Machine-learning estimates, not calculations

With ML-predicted r2SCAN+rVV10, we obtain for Cmcm HfSi2(010) on Ibam V6Si5(010) an ideal work of separation of 3.81 J/m2. With ML-predicted r2SCAN+rVV10, we obtain for a Mg(10-11)/Ta2GaC(0001) junction an ideal work of separation of 2.91 J/m2. Calculations on Pm-3n Nb3Te(110) on Pa-3 PdSb2(110) with ML-predicted r2SCAN+rVV10 yield an ideal work of separation of 3.6 J/m2. Calculations on Pm-3m MgAg(110) on P-6m2 ZrTe(10-10) with ML-predicted r2SCAN+rVV10 yield an ideal work of separation of 0.79 J/m2. Calculations on a ZnSnAs2(101)/Al4C3(0001) junction with ML-predicted r2SCAN+rVV10 yield an ideal work of separation of 0.47 J/m2. With ML-predicted r2SCAN+rVV10, we obtain for a K2Se(110)/BiI3(01-12) junction an ideal work of separation of 0.62 J/m2. With ML-predicted r2SCAN+rVV10, we obtain for a LaRu2(110)/LiI(110) junction (remark: this method failed a lab check: work of separation) an ideal work of separation of 0.92 J/m2. Calculations on a TaB2(0001)/PrHg(100) junction with ML-predicted r2SCAN+rVV10 yield an ideal work of separation of 3.71 J/m2. With ML-predicted r2SCAN+rVV10, we obtain for P6/mmm La10Si8O3(10-10) on R-3c GaF3(01-12) (remark: this method failed a lab check: work of separation) an ideal work of separation of 1.72 J/m2. With ML-predicted r2SCAN+rVV10, we obtain for Fm-3m CeO2(110) on R-3m RbSmO2(10-14) an ideal work of separation of 1.22 J/m2. With ML-predicted r2SCAN+rVV10, we obtain for a NbB(010)/ScVO4(101) junction (remark: this method failed a lab check: work of separation) an ideal work of separation of 2.34 J/m2. With ML-predicted r2SCAN+rVV10, we obtain for a Cu(111)/K2MgH4(001) junction (remark: this method failed a lab check: work of separation) an ideal work of separation of 0.48 J/m2.